At the ML-r2SCAN+rVV10 level, monoclinic C5H3ZnIO3S [P2_1/c] shows a cohesive energy (E_coh) of 4.77 eV per atom.

At the ML-r2SCAN+U level, rhombohedral Li2SrNiF6 [R3] shows an energy offset of the next same-spin conduction band of 0.02 eV.

At the ML-r²SCAN level, rhombohedral Ti2PdN [R3m] shows a resistivity–mean free path product (ρλ) of 14.2 ×10⁻¹⁶ Ω m².

According to ML-r²SCAN, hexagonal Sc5Sn3C [P6_3/mcm] has an ωp,min of 1.43 eV.